Predictions of a model fitted to DFT for possibly hypothetical materials:

Calculations on YPdSe2 in P4/nmm with ML-DFT (r2SCAN) yield a cohesive energy with SOC of 4.61 eV atom⁻¹.
Calculations on Tl2Pd3USe6 in P-1, No. 2 with ML-r2SCAN+rVV10 shifted to the HSE06 gap yield a threshold energy for direct absorption of 10 per micrometer of 1.66 eV.
Calculations on Ca2TaGe4Sb3Pt8 in P4/m, No. 83 with ML-DFT (r2SCAN) yield a √⟨v_F²⟩ of 4.26 ×10⁵ m/s.
Calculations on Mn4Pd6Se3S9 in R-3m with ML-DFT (r2SCAN) yield an ε2^inter(1.25 eV) of 12.5.